Estimated by a model fitted to DFT

Q: What does estimated HSE06 give for a carbon interstitial paired with a potassium interstitial in alpha-Al2O3 [R-3c]?
A: The binding energy (positive if they attract) (C_i(-2) + K_i(-1) → C_i–K_i(-3)) is 1.17 eV.

Task: estimate the estimated HSE06 result for the Si-on-Ga substitution and Cl on the N sublattice side by side in wurtzite GaN [P63mc].
Answer: energy released by the reaction Cl_N(0) + Si_Ga(+1) → Cl_N–Si_Ga(+1) 0.13 eV